Calculated results with some random noise added

approximate HSE predicts that N incorporated on the O sublattice complexed with N incorporated on the O sublattice ($\mathrm{N_{O}}$–$\mathrm{N_{O}}$) in polar orthorhombic hafnia (Pca2$_1$) has a pair binding energy for $\mathrm{N_{O}}$[+1] + $\mathrm{N_{O}}$[+1] -> ($\mathrm{N_{O}}$–$\mathrm{N_{O}}$)[+2] (energy cost of separating the pair) of 2.62 eV.